Task: estimate the ML-HSE06 result for monoclinic MgSrCrO₄ (P2₁/m, monoclinic).
Answer: predicted energy gap 3.28 eV

Q: What does ML-r2SCAN give for SiO₂/HfO₂ (amorphous, oxide dipole layer with Mg/Hg = 75/25) (remark: a learned potential made the glass; this method failed a lab check; the HfO2 is largely crystalline)?
A: The gate threshold voltage shift is -0.622 V.